Estimates, from a fitted model

# ML-estimated fundamental band gap [electron volts]; ML-estimated Young's modulus [GPa]; ML-estimated thermal conductivity [W/(m K)]; ML-estimated bulk modulus [gigapascals]; ML-estimated formation enthalpy [eV/atom]
Cs1.04K0.96Pd3S4, 1.61 25.7 1.54 24.4 -0.79
Ca0.3Mn0.7Ce2S4, 1.88 82 1.23 69 -2.2
Ga2Hf3Nd2O18Sr6, 5.05 188 2.14 147 -3.4
Mo4O8Rb, 0.61 159 3.68 150 -2.1
Ba2Bi1.8As0.2Se5, 0.95 53 0.53 38.9 -1.2
GdOBr0.14I0.86, 4.50 58 2.26 39.3 -3.0
As2LaS7Tl2, 2.03 34.2 0.60 26.7 -0.68
Ba1.5Sn1.5S4, 1.67 58 0.87 45.0 -1.4
AgNOTe, 1.86 27.0 1.72 30.1 -0.01
AgNbO7Te2 (Cmcm), 3.08 95 1.25 52 -1.6
Mn3CrGa4O12, 2.26 204 4.13 189 -2.2
I2O7 (C2/c), 3.06 57 5.6 28.5 -0.15
Ca2CdSeO6, 3.90 127 2.17 118 -2.1
Cd0.8Al0.2O, 2.61 142 4.72 157 -1.8
GeLaRbSe4, 2.48 30.3 0.82 20.8 -1.4
Sn0.19Ge0.81Se, 1.02 40.8 0.78 34.6 -0.31